{"compound": "a-Si0.79Y0.18Ca0.03O0.844N0.691", "method": "ML-r²SCAN with HSE06's shift", "remark": "a learned potential made the glass; this method failed a lab check", "estimated Tauc gap [eV]": 4.8}
{"compound": "amorphous Hf79Ti11Mo10 oxide", "method": "ML-r²SCAN with HSE06's shift", "remark": "a learned potential made the glass; this method failed a lab check", "estimated Tauc gap [eV]": 4.0}
{"compound": "amorphous 64Bi2O3·16.2La2O3·19.8SiO2", "method": "ML-r²SCAN with HSE06's shift", "remark": "a learned potential made the glass; this method failed a lab check", "estimated Tauc gap [eV]": 3.2}
{"compound": "amorphous Bi11Sb4S73Nb12", "method": "ML-r²SCAN with HSE06's shift", "remark": "a learned potential made the glass; this method failed a lab check", "estimated Tauc gap [eV]": 1.5}
{"compound": "amorphous Mo73Hf13Al14 oxide", "method": "ML-r²SCAN with HSE06's shift", "remark": "a learned potential made the glass; this method failed a lab check", "estimated Tauc gap [eV]": 4.0}
{"compound": "a-Ge11Si8Sb28Se53", "method": "ML-r²SCAN with HSE06's shift", "remark": "a learned potential made the glass; this method failed a lab check", "estimated Tauc gap [eV]": 1.1}
{"compound": "amorphous 85.1SiO2·9.2P2O5·3.4Sc2O3·2.3B2O3", "method": "ML-r²SCAN with HSE06's shift", "remark": "a learned potential made the glass; this method failed a lab check", "estimated Tauc gap [eV]": 6.9}
{"compound": "a-Ga9Ag4Ge64Se23", "method": "ML-r²SCAN with HSE06's shift", "remark": "a learned potential made the glass; this method failed a lab check", "estimated Tauc gap [eV]": 0.4}
{"compound": "amorphous 71.8Al2O3·10P2O5·18.2TiO2", "method": "ML-r²SCAN with HSE06's shift", "remark": "a learned potential made the glass; this method failed a lab check", "estimated Tauc gap [eV]": 4.3}
{"compound": "a-Al0.78Mg0.22O0.61N0.52", "method": "ML-r²SCAN with HSE06's shift", "remark": "a learned potential made the glass; this method failed a lab check", "estimated Tauc gap [eV]": 3.9}
{"compound": "amorphous Zn82Nb13Al5 oxynitride with 18% N", "method": "ML-r²SCAN with HSE06's shift", "remark": "a learned potential made the glass; this method failed a lab check", "estimated Tauc gap [eV]": 2.8}
{"compound": "amorphous 68.9SiO2·18.1BaO·7.9Ga2O3·5.1La2O3", "method": "ML-r²SCAN with HSE06's shift", "remark": "a learned potential made the glass; this method failed a lab check", "estimated Tauc gap [eV]": 6.2}
{"compound": "a-Ge52Sb23Te14Se11", "method": "ML-r²SCAN with HSE06's shift", "remark": "a learned potential made the glass; this method failed a lab check", "estimated Tauc gap [eV]": 0.3}
{"compound": "a-Y0.52Hf0.48O0.852N0.592", "method": "ML-r²SCAN with HSE06's shift", "remark": "a learned potential made the glass; this method failed a lab check", "estimated Tauc gap [eV]": 3.4}
{"compound": "amorphous 42.9B2O3·40GeO2·17.1WO3", "method": "ML-r²SCAN with HSE06's shift", "remark": "a learned potential made the glass; this method failed a lab check", "estimated Tauc gap [eV]": 5.0}
{"compound": "amorphous 33.3Al2O3·52SiO2·14.7ZrO2", "method": "ML-r²SCAN with HSE06's shift", "remark": "a learned potential made the glass; this method failed a lab check", "estimated Tauc gap [eV]": 5.7}
{"compound": "amorphous 66HfO2·34TiO2", "method": "ML-r²SCAN with HSE06's shift", "remark": "a learned potential made the glass; this method failed a lab check", "estimated Tauc gap [eV]": 4.3}
{"compound": "amorphous 81SiO2·11.3La2O3·7.7K2O", "method": "ML-r²SCAN with HSE06's shift", "remark": "a learned potential made the glass; this method failed a lab check", "estimated Tauc gap [eV]": 6.5}
{"compound": "a-Ti5As20Se75", "method": "ML-r²SCAN with HSE06's shift", "remark": "a learned potential made the glass; this method failed a lab check", "estimated Tauc gap [eV]": 1.5}
{"compound": "a-Ge21Se50S29", "method": "ML-r²SCAN with HSE06's shift", "remark": "a learned potential made the glass; this method failed a lab check", "estimated Tauc gap [eV]": 2.0}
{"compound": "amorphous 88.3HfO2·11.7Sc2O3", "method": "ML-r²SCAN with HSE06's shift", "remark": "a learned potential made the glass; this method failed a lab check", "estimated Tauc gap [eV]": 5.5}
{"compound": "amorphous Cr52Si33Mg15 oxide", "method": "ML-r²SCAN with HSE06's shift", "remark": "a learned potential made the glass; this method failed a lab check", "estimated Tauc gap [eV]": 4.0}
{"compound": "a-Si0.75Ca0.25O1.251N0.333", "method": "ML-r²SCAN with HSE06's shift", "remark": "a learned potential made the glass; this method failed a lab check", "estimated Tauc gap [eV]": 5.7}
{"compound": "Ga74Ag26 metallic glass", "method": "ML-r²SCAN with HSE06's shift", "remark": "a learned potential made the glass; this method failed a lab check", "estimated Tauc gap [eV]": 1.3}